Values estimated by a neural network for materials that may not exist (not first-principles results).

crystal  symmetry  case  method  E_surf [J/m^2]
CuGa3PN5  P21  (100) surface  ML-r2SCAN  1.46
NiMnTe2  P21/c  (010) surface  ML-r2SCAN+rVV10  0.26
NbMg3  R-3m  (10-11) surface  ML-r2SCAN  1.11
Ru2In3  I4/mmm  (102) surface  ML-r2SCAN+rVV10  1.47